A fitted model's guesses for possibly hypothetical materials.

ML-DFT (r2SCAN) run on Ti4V6Ga6Pd (P4/nmm, tetragonal) finished: stiffness coefficient c33 = 199 GPa
ML-DFT (r2SCAN) run on MgCd4O5 (I4/m, tetragonal) finished: stiffness coefficient c33 = 235 GPa
ML-DFT (r2SCAN) run on Au3Ta4As (Cmmm, orthorhombic) finished: stiffness coefficient c33 = 261 GPa
ML-DFT (r2SCAN) run on Mg3BeNi6Pt9 (C2/c, monoclinic) finished: stiffness coefficient c33 = 288 GPa
ML-DFT (r2SCAN) run on Sc6SiS4 (Cmcm, orthorhombic) finished: stiffness coefficient c33 = 169 GPa
ML-DFT (r2SCAN) run on Ba2Au2Zn3 (C2/m, monoclinic) finished: stiffness coefficient c33 = 71 GPa
ML-DFT (r2SCAN) run on SrRhCuSn2 (I-4m2) finished: stiffness coefficient c33 = 101 GPa
ML-DFT (r2SCAN) run on Ca2AlVO6 (P21/c, monoclinic) finished: stiffness coefficient c33 = 347 GPa
ML-DFT (r2SCAN) run on Y4RhAl3 (I4/mmm, tetragonal) finished: stiffness coefficient c33 = 96 GPa
ML-r2SCAN+rVV10 run on La5RhBi2 (Pnma, orthorhombic) finished: stiffness coefficient c33 = 76 GPa
ML-DFT (r2SCAN) run on Tl6Ti2Se7 (P-3, trigonal) finished: stiffness coefficient c33 = 37 GPa
ML-DFT (r2SCAN) run on Eu2Rh2In (C2/c, monoclinic) finished: stiffness coefficient c33 = 110 GPa